Estimates for ideal, clean interfaces

With ML-r2SCAN+rVV10, we obtain for tetragonal Sn(110)/orthorhombic SrSn(010) a work of separation of 0.9 J m-2. Calculations on I4/mmm WSi2(001) on P63/mmc Sr(10-10) with ML-r2SCAN+rVV10 yield a work of separation of 2.4 J m-2. Calculations on P3221 SiO2(10-10) on R-3m NaRhO2(0001) with ML-r2SCAN+rVV10 yield a work of separation of 1.7 J m-2. With ML-r2SCAN+rVV10, we obtain for TiSi2(021) (Cmcm)/rhombohedral TlErS2(0001) (remark: this method failed a lab check: work of separation) a work of separation of 0.4 J m-2. With ML-r2SCAN+rVV10, we obtain for cubic ScAl3(100)/rhombohedral Ni3Se2(01-12) a work of separation of 1.9 J m-2. With ML-r2SCAN+rVV10, we obtain for hexagonal NiSb(10-11)/tetragonal CdSnAs2(100) (remark: this method failed a lab check: work of separation) a work of separation of 1.4 J m-2. Calculations on C15 ZrW2(111)/cubic PdCu3(111) with ML-r2SCAN+rVV10 yield a work of separation of 4.4 J m-2. With ML-r2SCAN+rVV10, we obtain for tetragonal Ba2ZrO4(001)/cubic BaZrO3(100) a work of separation of 2.7 J m-2.